Q: What does ML-r2SCAN+U give for SrFe5OsO11 (space group P6_3mc)?
A: The shear modulus G is 68 GPa.

Q: What does ML-DFT-r2SCAN give for LiInPtGe (space group Pm)?
A: The shear modulus G is 33 GPa.

Q: What does ML-r2SCAN+U give for Cs3Mn2F7 (space group I4/mmm)?
A: The shear modulus G is 20 GPa.

Task: estimate the ML-DFT-r2SCAN result for LaPt2B2Ir (space group P6_3mc).
Answer: shear modulus G 78 GPa